Surrogate-model predictions

Ir (001)–SrMoO₄ (112) interface
functional: ML-r2SCAN+rVV10
remark: this method failed a lab check: a work of adhesion's change between two substrates
work of separation: 0.97 J/m²

Fe (110) [Im3̄m]/Si₂N₂O (100) [Cmc2₁]
functional: ML-r2SCAN+rVV10
remark: this method failed a lab check: work of separation
work of separation: 2.67 J/m²

CrB₄ (100) [Pnnm]/Nb₃B₂ (111) [P4/mbm]
functional: ML-r2SCAN+rVV10
work of separation: 5.19 J/m²

Fm-3m Pt(110) on I4/m Ga2Te5(100)
functional: ML-r2SCAN+rVV10
remark: this method failed a lab check: work of separation
work of separation: 2.34 J/m²

PdGa (111) [P2₁3]/Rh₂P (111) [Fm3̄m]
functional: ML-r2SCAN+rVV10
work of separation: 3.07 J/m²

Ti₂N (111) [P4₂/mnm]/Ni₃Ge (100) [Pm3̄m]
functional: ML-r2SCAN+rVV10
work of separation: 4.99 J/m²

HoAs (100) [Fm3̄m]/Sn (110) [I4₁/amd]
functional: ML-r2SCAN+rVV10
work of separation: 0.87 J/m²

Pm-3m TiTc(111) on I4/mmm In(001)
functional: ML-r2SCAN+rVV10
work of separation: 2.93 J/m²

CuPd(110) on N-ended Ta2N(11−21) (ε-Fe2N structure)
functional: ML-r2SCAN+rVV10
remark: this method has passed no lab check, and failed one on pairs that react
work of separation: 2.63 J/m²

TmIn₃ (100) [Pm3̄m]/Hf₃AlN (010) [Cmcm]
functional: ML-r2SCAN+rVV10
work of separation: 3.15 J/m²

Pm-3m NbIr3(111) on Fm-3m CaF2(110)
functional: ML-r2SCAN+rVV10
remark: this method failed a lab check: work of separation
work of separation: 0.8 J/m²

P4/mbm V3B2(100) on Im-3m Fe(110)
functional: ML-r2SCAN+rVV10
work of separation: 5.09 J/m²

Rh₂P (110) [Fm3̄m]/CaF₂ (110) [Fm3̄m]
functional: ML-r2SCAN+rVV10
remark: this method failed a lab check: work of separation
work of separation: 0.79 J/m²

MoTe₂ (001) [P2₁/m]/BaS₃ (100) [P4̄2₁m]
functional: ML-r2SCAN+rVV10
remark: this method failed a lab check: work of separation
work of separation: 0.29 J/m²

Bi (0001) [R3̄m]/NaLuS₂ (101̄4) [R3̄m]
functional: ML-r2SCAN+rVV10
remark: this method failed a lab check: work of separation
work of separation: 0.38 J/m²

Pm-3m TmAu(111) on Fm-3m PbSe(111)
functional: ML-r2SCAN+rVV10
remark: this method failed a lab check: work of separation
work of separation: 1.94 J/m²

MoC (101̄0) [P6̄m2]/Co₂B (110) [I4/mcm]
functional: ML-r2SCAN+rVV10
work of separation: 5.44 J/m²

Pt (100) [Fm3̄m]/Rh (110) [Fm3̄m]
functional: ML-r2SCAN+rVV10
work of separation: 4.34 J/m²

BaAgP (0001) [P6₃/mmc]/CeO₂ (111) [Fm3̄m]
functional: ML-r2SCAN+rVV10
work of separation: 0.82 J/m²

SrZn₂P₂ (101̄1) [P3̄m1]/MgI₂ (011̄1) [P3̄m1]
functional: ML-r2SCAN+rVV10
work of separation: 0.53 J/m²

Zn (0001) [P6₃/mmc]/Ir₃Si (110) [I4/mcm]
functional: ML-r2SCAN+rVV10
work of separation: 3.94 J/m²

Pnma PdSi(011) on Im-3m W(110)
functional: ML-r2SCAN+rVV10
work of separation: 3.82 J/m²

CoB (210) [Pnma]/HfSe₃ (001) [P2₁/m]
functional: ML-r2SCAN+rVV10
remark: this method failed a lab check: work of separation
work of separation: 0.97 J/m²

Nb₅B₆ (010) [Cmmm]/CaTi₂O₄ (001) [Cmcm]
functional: ML-r2SCAN+rVV10
work of separation: 3.2 J/m²

Im-3m Mo(100) on Im-3 IrAs3(100)
functional: ML-r2SCAN+rVV10
remark: this method failed a lab check: work of separation
work of separation: 3.83 J/m²

Sr₂PdO₃ (001) [Immm]/HfO₂ (111) [Fm3̄m]
functional: ML-r2SCAN+rVV10
work of separation: 0.65 J/m²

Mo(110) on WO3(−101) (monoclinic tungsten trioxide structure)
functional: ML-r2SCAN+rVV10
remark: this method failed a lab check: a work of adhesion's change between two substrates
work of separation: 1.37 J/m²

I4/mmm Dy2O2Te(102) on P-3m1 CaZn2P2(10-11)
functional: ML-r2SCAN+rVV10
work of separation: 0.85 J/m²

YAg (100) [Pm3̄m]/Cd₂GeAs₄ (001) [Pnma]
functional: ML-r2SCAN+rVV10
remark: this method failed a lab check: work of separation
work of separation: 2.81 J/m²

I4/mmm Ca4As2O(101) on P42/mnm SnO2(100)
functional: ML-r2SCAN+rVV10
work of separation: 1.22 J/m²

C2/m TaAs2(10-1) on F-43m CdSe(100)
functional: ML-r2SCAN+rVV10
remark: this method failed a lab check: work of separation
work of separation: 0.86 J/m²

YGa₂ (101̄1) [P6/mmm]/Ta (110) [Im3̄m]
functional: ML-r2SCAN+rVV10
work of separation: 3.39 J/m²